C4H12Cl9NW3 [P-3m1, #164]; ML-r²SCAN+rVV10; electron effective mass: 8.2 m_e
Ba6Zn7F26 [C2/m, #12]; ML-DFT-r2SCAN; electron effective mass: 0.54 m_e
Sr2AgNbO6 [C2/c, #15]; ML-r²SCAN+U; electron effective mass: 1.80 m_e
AuGaS2 [I-42d]; ML-DFT-r2SCAN; electron effective mass: 0.107 m_e
Mg3Ga2Cr12Se24 [I-4m2, #119]; ML-DFT-r2SCAN; electron effective mass: 0.33 m_e
PuInHSI2 [C2/m, #12]; ML-r²SCAN+rVV10; electron effective mass: 11.7 m_e
BaCaMnS3 [Cmcm, #63]; ML-r²SCAN+rVV10; electron effective mass: 0.64 m_e
Al7Cd8GaS20 [Imm2, #44]; ML-r²SCAN+rVV10; electron effective mass: 0.28 m_e
Bi4O3Se3 [P6mm, #183]; ML-r²SCAN+rVV10; electron effective mass: 0.30 m_e
RuAsSe [P21/c, #14]; ML-DFT-r2SCAN; electron effective mass: 1.42 m_e
Y2AlCr2F15 [R-3, #148]; ML-DFT-r2SCAN; electron effective mass: 9.1 m_e
CoAsCu4O12 [P1, #1]; ML-r²SCAN+U; electron effective mass: 4.7 m_e
C5H5CuN3O5 [Pnma, #62]; ML-r²SCAN+rVV10; electron effective mass: 18.0 m_e
C18H16Mn2Se2 [P21/c, #14]; ML-r²SCAN+rVV10; electron effective mass: 5.9 m_e
Si17H18OS2 [Iba2]; ML-r²SCAN+rVV10; electron effective mass: 1.82 m_e
TlBe2F5 [C2/c, #15]; ML-DFT-r2SCAN; electron effective mass: 0.90 m_e
CuHgInTe3 [C2221]; ML-r²SCAN+rVV10; electron effective mass: 0.052 m_e
MgMn2MoO6 [R-3, #148]; ML-r²SCAN+U; electron effective mass: 1.83 m_e
Ca3Ac6Te4S8 [P21/c, #14]; ML-r²SCAN+rVV10; electron effective mass: 0.64 m_e
Y2OF4 [R-3m]; ML-DFT-r2SCAN; electron effective mass: 1.88 m_e
Ag4NiF6 [R-3c, #167]; ML-r²SCAN+U; electron effective mass: 0.48 m_e
C16H16S2O3 [P-1]; ML-r²SCAN+rVV10; electron effective mass: 7.0 m_e
Hf2OBr3 [C2/m, #12]; ML-r²SCAN+rVV10; electron effective mass: 2.39 m_e
Cs2TlCrF6 [Fm-3m, #225]; ML-r²SCAN+U; electron effective mass: 5.5 m_e